- a-La0.45Ti0.25B0.21Si0.09O1.67: ML-r2SCAN with HSE06's shift (remark: a learned potential made the glass; this method failed a lab check) estimated Tauc gap 4.63 eV